Approximate values from a learned model for known or invented materials

ML-DFT (r2SCAN) predicts that the interface between crystalline IrNi and a-HfSiO4, interfacial oxygen 2 nm⁻² (remark: a learned potential made the glass) has a work of separation with slabs frozen at the interface geometry of 0.98 J m⁻².
ML-DFT (r2SCAN) gives the interface between Hf and a-SiO2 (remark: a learned potential made the glass) a work of separation with slabs frozen at the interface geometry of 3.22 J m⁻².
ML-DFT (r2SCAN) gives BeGa on amorphous ZrO2 (remark: a learned potential made the glass) a work of separation with slabs frozen at the interface geometry of 2.22 J m⁻².
ML-DFT (r2SCAN) gives the interface between Nb3Pd and a-HfO2 (remark: a learned potential made the glass) a work of separation with slabs frozen at the interface geometry of 2.65 J m⁻².
ML-DFT (r2SCAN) predicts that the interface between IrRu and a-ZrO2, interfacial oxygen 4.5 nm⁻² (remark: a learned potential made the glass) has a work of separation with slabs frozen at the interface geometry of 2.25 J m⁻².
ML-DFT (r2SCAN) gives Ga3Cu on amorphous HfO2 (remark: a learned potential made the glass) a work of separation with slabs frozen at the interface geometry of 0.77 J m⁻².
ML-DFT (r2SCAN) gives the interface between IrRh and a-SiO2 (remark: a learned potential made the glass) a work of separation with slabs frozen at the interface geometry of 0.56 J m⁻².
ML-DFT (r2SCAN) predicts that the interface between MoTl and a-HfO2 (remark: a learned potential made the glass) has a work of separation with slabs frozen at the interface geometry of 0.54 J m⁻².
ML-DFT (r2SCAN) gives the interface between crystalline WAlN2 and a-HfSiO4 (remark: a learned potential made the glass) a work of separation with slabs frozen at the interface geometry of 1.87 J m⁻².
ML-DFT (r2SCAN) gives the interface between LaV and a-ZrO2, interfacial oxygen 4.5 nm⁻² (remark: a learned potential made the glass) a work of separation with slabs frozen at the interface geometry of 3.81 J m⁻².
ML-DFT (r2SCAN) predicts that the interface between Ti3Ag and a-HfSiO4 (remark: a learned potential made the glass) has a work of separation with slabs frozen at the interface geometry of 1.89 J m⁻².
ML-DFT (r2SCAN) gives the interface between crystalline Ti3ScC4 and a-ZrO2, interfacial oxygen 2 nm⁻² (remark: a learned potential made the glass) a work of separation with slabs frozen at the interface geometry of 4.63 J m⁻².
ML-DFT (r2SCAN) gives the interface between BaTi and a-HfO2 (remark: a learned potential made the glass) a work of separation with slabs frozen at the interface geometry of 2.63 J m⁻².
ML-DFT (r2SCAN) predicts that the interface between crystalline TcYN2 and a-HfO2 (remark: a learned potential made the glass) has a work of separation with slabs frozen at the interface geometry of 2.60 J m⁻².
ML-DFT (r2SCAN) gives AuCu on amorphous HfO2 (remark: a learned potential made the glass) a work of separation with slabs frozen at the interface geometry of 0.93 J m⁻².
ML-DFT (r2SCAN) gives the interface between Sb3Ta and a-HfO2 (remark: a learned potential made the glass) a work of separation with slabs frozen at the interface geometry of 0.34 J m⁻².
ML-DFT (r2SCAN) gives SnSi3 on amorphous ZrO2 (remark: a learned potential made the glass) a work of separation with slabs frozen at the interface geometry of 1.51 J m⁻².
ML-DFT (r2SCAN) gives crystalline HfC on amorphous SiO2 (remark: a learned potential made the glass) a work of separation with slabs frozen at the interface geometry of 1.02 J m⁻².
ML-DFT (r2SCAN) gives the interface between Co3Rh and a-HfSiO4 (remark: a learned potential made the glass) a work of separation with slabs frozen at the interface geometry of 1.12 J m⁻².
ML-DFT (r2SCAN) predicts that the interface between crystalline Cu3MoN4 and a-HfO2, interfacial oxygen 4.5 nm⁻² (remark: a learned potential made the glass) has a work of separation with slabs frozen at the interface geometry of 2.94 J m⁻².
ML-DFT (r2SCAN) gives the interface between Pt3W and a-Al2O3 (remark: a learned potential made the glass) a work of separation with slabs frozen at the interface geometry of 1.47 J m⁻².
ML-DFT (r2SCAN) predicts that the interface between largely disordered LuTi and a-ZrO2, interfacial oxygen 2 nm⁻² (remark: a learned potential made the glass) has a work of separation with slabs frozen at the interface geometry of 5.12 J m⁻².
ML-DFT (r2SCAN) gives the interface between AuW and a-SiO2 (remark: a learned potential made the glass) a work of separation with slabs frozen at the interface geometry of 0.19 J m⁻².
ML-DFT (r2SCAN) predicts that the interface between WCo and a-HfO2 (remark: a learned potential made the glass) has a work of separation with slabs frozen at the interface geometry of 2.81 J m⁻².